Estimates, from a fitted model

Table. ML-estimated band gap [eV].
MnBi0.05Sb0.95ISe2 1.4
Mg0.6Be0.4SnP2 (I-42d) 1.8
La10Y9S27 2.3
Rb4CaO3 (Pbca) 3.0
CsAs2I3O13 3.9
Na0.9Li0.1ClO3 7.7
OsNd2O5 0.54
Cd0.76Hg0.24Se0.5S0.5 1.4
Co3GeO7Rb (Pna2_1) 1.8
VZn6Mg2N7 2.1
HgCuAgGeSe4 (I-4) 0.76
Ti0.9Pt0.1O2 2.8
In4Sb3S10 1.7
CuZr2BaO6 2.5
Ba2Mn2O2S2Zn (I4/mmm) 2.1
EuAgTeF 1.7
PtCd2ZnS2O2 1.6
K0.03Na2.97Bi 0.16
Yb4Mg3Sn3P6O27 3.2
Mn3Li2CuO8 1.3
HgEr2S4 1.9
CuInBa4Se6 2.1
Rb3CsGeP4Se12 (Pca2_1) 2.1
Ag6ErEuSbS7 1.6
Cd0.1Ga0.8Sb0.9Te0.2 0.69
NaN2.82C0.18 4.8
CsAl1.2W0.8O6 3.6
Ga0.96Si0.04Se (P6_3mc) 2.2
Ag3NbS3.82Se0.18 2.3
Be3Ga2Se12As2Hg 2.0
MgBa3P2O9 6.9
CoRbO2 (R-3m) 1.5